The (1 0 -1) facet of triclinic C₂S₇Cl₆ (P-1, #2) was studied in ML-r²SCAN+rVV10, where its ionisation energy equals 6.46 eV.
Within ML-r2SCAN, the (10-11) facet of rhombohedral NaAsS₂ (R-3m, #166) is found to have an ionisation energy of 4.75 eV.
The (110) surface of AgInTe2 (I4/mcm) was studied in ML-r2SCAN, where its ionisation energy equals 5.07 eV.
The (230) surface of Si3PCl (Pmn21) was studied in ML-r2SCAN, where its ionisation energy equals 5.42 eV.
The (01-15) surface of Zn2TeS (R3m) was studied in ML-r²SCAN+rVV10, where its ionisation energy equals 5.40 eV.
The (0 0 1) facet of monoclinic HgCuIn₂BeBr₇ (P2₁/m, #11) was studied in ML-r²SCAN+rVV10, where its ionisation energy equals 5.68 eV.
Within ML-r2SCAN, the (0 1 0) facet of monoclinic gadolinium tantalum gallium oxide (Gd₃Ta₁₂GaO₃₆) (Cm, #8) is found to have an ionisation energy of 6.83 eV.
Within ML-r2SCAN, the (2 1 1) facet of tetragonal rubidium lithium uranium sulfide (RbLiU₂S₅) (I4/mcm, #140) is found to have an ionisation energy of 4.35 eV.
The (1 1 2) facet of orthorhombic HgSiS₃ (Pnma, #62) was studied in ML-r²SCAN+rVV10, where its ionisation energy equals 6.25 eV.
Within ML-r²SCAN+rVV10, the (010) surface of Al4Se3 (Pnnm) is found to have an ionisation energy of 4.93 eV.
The (0 0 1) facet of monoclinic CrRbP₂Se₇ (C2, #5) was studied in ML-r²SCAN+rVV10, where its ionisation energy equals 4.69 eV.
The (10-14) facet of rhombohedral Sn₂TeSe (R-3m, #166) was studied in ML-r2SCAN, where its ionisation energy equals 4.19 eV.
The (2 0 1) facet of monoclinic VSi₃₁O₆₄ (C2, #5) was studied in ML-r2SCAN, where its ionisation energy equals 6.10 eV.
The (112) surface of GaGeV8S16 (P-4m2) was studied in ML-r2SCAN, where its ionisation energy equals 5.35 eV.
Within ML-r2SCAN, the (11-20) facet of rhombohedral FeLiSiO₄ (R3, #146) is found to have an ionisation energy of 6.66 eV.
The (1 0 0) facet of tetragonal zinc manganese fluoride (ZnMn₂F₆) (P4₂/mnm, #136) was studied in ML-r2SCAN, where its ionisation energy equals 6.42 eV.
Within ML-r2SCAN, the (1 3 0) facet of orthorhombic yttrium titanium oxide (Y₂TiO₅) (Cmcm, #63) is found to have an ionisation energy of 5.68 eV.
Within ML-r²SCAN+rVV10, the (11-20) facet of hexagonal lithium arsenide (P6₃cm, #185) is found to have an ionisation energy of 3.60 eV.
The (1 2 0) facet of tetragonal Be₄HgTeSe₄ (I-4, #82) was studied in ML-r²SCAN+rVV10, where its ionisation energy equals 5.92 eV.
Within ML-r²SCAN+rVV10, the (0 0 1) facet of monoclinic yttrium indium titanium selenide (YIn₃Ti₂Se₁₀) (C2/m, #12) is found to have an ionisation energy of 5.97 eV.
The (0 1 1) facet of orthorhombic copper technetium oxide (CuTcO₄) (Cmcm, #63) was studied in ML-r2SCAN, where its ionisation energy equals 6.06 eV.
Within ML-r2SCAN, the (0 0 1) facet of monoclinic ScGaCs₂Te₃S (C2/c, #15) is found to have an ionisation energy of 4.28 eV.
Within ML-r²SCAN+U+rVV10, the (10-10) facet of rhombohedral copper niobium oxide (CuNbO₃) (R-3c, #167) is found to have an ionisation energy of 5.49 eV.
Within ML-r²SCAN+rVV10, the (1 0 1) facet of tetragonal sodium beryllium telluride (Na₄BeTe₂) (P4/mmm, #123) is found to have an ionisation energy of 2.91 eV.